Values estimated by a neural network for known or invented materials.

| compound | space group | theory | electron effective mass m* [m0] |
|---|---|---|---|
| Ca2Br3Cl | C2/m | ML-r2SCAN+rVV10 | 0.9 |
| PtZnO3 | R-3 | ML-r2SCAN+rVV10 | 1.2 |
| BeAg2F6 | P2/c | ML-r2SCAN+U | 9 |
| Li2SbAsSe2S2 | R32 | ML-r2SCAN+rVV10 | 0.3 |
| VTiAgO5 | P-1 | ML-r2SCAN+rVV10 | 1.9 |
| GdSrSi4N7 | P63mc | ML-DFT (r2SCAN) | 0.6 |
| lanthanum hydroxide oxide | P21/m | ML-r2SCAN+U+rVV10 | 0.7 |
| ScSb3O6 | P21/m | ML-r2SCAN+rVV10 | 1.0 |
| TlLaTeSe | F-43m | ML-r2SCAN+rVV10 | 1.1 |
| C11H15N5O3S | P21 | ML-r2SCAN+rVV10 | 8 |
| Sc3PtNa3O8 | R-3m | ML-DFT (r2SCAN) | 1.1 |
| ordered TlIn1.5Ga0.5Sb2P2 | P1 | ML-r2SCAN+rVV10 | 0.17 |
| CaLa6B5H11RuN9 | P1 | ML-DFT (r2SCAN) | 6 |
| Zn7BeCs16H32 | Cmce | ML-DFT (r2SCAN) | 1.0 |
| BaN3Br | P21/m | ML-DFT (r2SCAN) | 1.0 |
| ScAs3S6 | C2/m | ML-r2SCAN+rVV10 | 0.4 |